Calculated results with some random noise added

We ran approximate HSE06 on In occupying one Ga site directly beside the Cd_Ga substitutional defect in wurtzite GaN and found that its binding energy associated with Cd_Ga(-1) + In_Ga(0) → Cd_Ga–In_Ga(-1) is 0.06 eV.

We ran approximate HSE06 on a single Si vacancy and P on the Si sublattice on neighbouring sites in 4H-SiC (P63mc) (remark: P_Si–v_Si can rearrange into a lower defect; v_Si can rearrange into a lower defect) and found that its binding energy evaluated at mid-gap is 0.58 eV.

We ran approximate HSE06 on the Ta_Hf-Y_Zr complex in HfZrO4 (Pc) (an ordered alloy) (remark: some electrons of Ta_Hf–Y_Zr(-3) may be the host's own) and found that its stabilization energy of the pair in Ta_Hf(-2) + Y_Zr(-1) → Ta_Hf–Y_Zr(-3) is -0.23 eV.

We ran approximate HSE06 on Hf substituting for Al and substitutional N on the O site side by side in θ-Al2O3 (C2/m) and found that its neutral complex dissociation energy is 3.92 eV.